Approximate values from a learned model for real and hypothetical materials (not first-principles results)

According to ML-DD-RSH-CAM, a Te_Zn center in O3TeZn4 [P-43m] (remark: further charges may be stable) has a trap level E_t − E_v (+/0) of 1.11 eV.